Estimates from a network trained on simulations for materials that may not exist:

Compound  Symmetry  Theory  Shear modulus [GPa]
La7NdFe8B28C4  I4/mmm  ML-DFT-r2SCAN  128